| formula | theory | dens. [g/cm³] |
|---|---|---|
| a-Si30.5Ti4.2O57.5N7.8 | an ML model of a learned potential | 2.40 |
| a-Y16.4Si14.1Sc6.7O62.8 | an ML model of a learned potential | 3.97 |
| amorphous silicon-arsenic-tellurium-sulfur (3 at.% Si, 16 at.% As, 14 at.% Te and 67 at.% S) | an ML model of a learned potential | 3.04 |
| a-Si21.3Sc13.6Ti3.9O42.3N19 | an ML model of a learned potential | 3.12 |
| amorphous germanium-arsenic-sulfur (16 at.% Ge, 16 at.% As and 68 at.% S) | an ML model of a learned potential | 2.57 |
| a-Al26.2Y8.2Si4.7O60.9 | an ML model of a learned potential | 3.39 |
| amorphous As27Ge14Al9S50 | an ML model of a learned potential | 3.13 |
| amorphous Si58Ta24Al18 oxide | an ML model of a learned potential | 3.42 |
| amorphous gallium-tellurium-selenium (7 at.% Ga, 78 at.% Te and 15 at.% Se) | an ML model of a learned potential | 5.56 |
| amorphous silicon-arsenic-antimony-tellurium-selenium (10 at.% Si, 23 at.% As, 20 at.% Sb, 43 at.% Te and 4 at.% Se) | an ML model of a learned potential | 5.22 |
| amorphous arsenic-selenium (45 at.% As and 55 at.% Se) | an ML model of a learned potential | 4.25 |
| amorphous silicon-antimony-tellurium-selenium (42 at.% Si, 23 at.% Sb, 14 at.% Te and 21 at.% Se) | an ML model of a learned potential | 4.32 |
| amorphous mercury-germanium-silicon-selenium-sulfur (3 at.% Hg, 43 at.% Ge, 7 at.% Si, 6 at.% Se and 41 at.% S) | an ML model of a learned potential | 3.58 |
| amorphous Si60Y22Mg18 oxide | an ML model of a learned potential | 3.07 |
| a-Si21Mg8.6Al6La1.9O62.5 | an ML model of a learned potential | 2.71 |
| a-Sr20.5Si16.8Ta3.7O50.1N8.8 | an ML model of a learned potential | 4.19 |